None of the values below was calculated or measured; each is a machine-learned estimate of what the named method would yield. Some random noise has been added.

ML-predicted r2SCAN | nitrogen at a site normally held by Si sitting between the Ni2In3 (relaxed from COD 1538148) film and the Si(001) surface (remark: an idealized interface) | segregation energy (dopant energy at the best interface site minus that inside the semiconductor) | -2.5 eV
For a system consisting of the Cl_Ge–Li_Ge center in diamond-cubic Ge (#227), the ML-predicted HSE06 binding energy (positive if they attract) (between neutral defects) is 2.6 eV.
Question: For a film of TiN(001) on rock salt-type TaN(110) with chromium at 13.8 atoms per nm² at the interface (remark: this method has passed no lab check, and failed one on pairs that react), what is the work of separation after relaxation in ML-predicted r2SCAN+rVV10? Answer: about 3.1 J/m2.
For the pair binding energy for neutral defects (positive if bound) for a vacancy of N next to W on N's site in Si2N2O (Cmc21), the ML-predicted HSE06 value is about 2.6 eV.
Using ML-predicted HSE06, we find that the E_bind (energy released on pairing) for neutral defects for the zinc–selenium complex (Zn_{i}–Se_{As}) in zinc-blende AlAs is 0.17 eV.
